Machine-learning estimates for materials that may not exist.

Calculations on rhombohedral Na$_{2}$Cu(CO$_{3}$)(SO$_{4}$) (space group R3c) with ML-r2SCAN+U yield a formation energy of -1.65 eV per atom.
Calculations on tetragonal Sc$_{11}$Al$_{7}$BiPd$_{3}$ (space group P4/mmm) with ML-r2SCAN yield a formation energy of -0.62 eV per atom.
With ML-r2SCAN+rVV10, we obtain for triclinic Ag$_{4}$CuS$_{4}$ (space group P1) a formation energy of -0.09 eV per atom.
Calculations on monoclinic H$_{6}$C$_{8}$BrCl$_{3}$O (space group Cc) with ML-r2SCAN+rVV10 yield a formation energy of -0.16 eV per atom.
Calculations on monoclinic Rb$_{4}$P$_{2}$Se$_{9}$ (space group C2/c) with ML-r2SCAN+rVV10 yield a formation energy of -0.79 eV per atom.
With ML-r2SCAN+U, we obtain for trigonal Ni$_{9}$V$_{2}$O$_{12}$ (space group P3m1) a formation energy of -1.48 eV per atom.
Calculations on trigonal La$_{4}$S$_{3}$ (space group P$\bar{3}$1m) with ML-rev-vdW-DF2 yield a formation energy of -1.93 eV per atom.
Calculations on hexagonal AgHfF$_{5}$ (space group P6$_{3}$mc) with ML-r2SCAN yield a formation energy of -3.25 eV per atom.
With ML-r2SCAN+U, we obtain for monoclinic Cs$_{2}$Fe$_{2}$VO$_{5}$(PO$_{4}$) (space group C2/m) a formation energy of -2.22 eV per atom.
Calculations on Sn2FeCu3 (space group P-4b2) with ML-r2SCAN yield a formation energy of 0.11 eV per atom.
Calculations on rhombohedral Mg$_{6}$Zr$_{4}$Bi$_{5}$Rh$_{10}$ (space group R3m) with ML-r2SCAN yield a formation energy of -0.63 eV per atom.
Calculations on hexagonal Y$_{2}$Pd$_{2}$FeP (space group P$\bar{6}$m2) with ML-r2SCAN yield a formation energy of -0.86 eV per atom.